Estimated by a model fitted to DFT

| Formula | Space group | Case | Functional | Result |
|---|---|---|---|---|
| 2H-MoS2 | - | nearest-neighbour pair of one Cl atom in an interstitial position and P at a site normally held by S | ML-HSE06 | binding energy at E_F = the conduction band's bottom 0.25 eV |
| 4H-SiC | P63mc | B on Si's site next to F on C's site | estimated HSE06 | binding energy (positive if they attract) (B_Si(-1) + F_C(+3) → B_Si–F_C(+2)) 3.14 eV |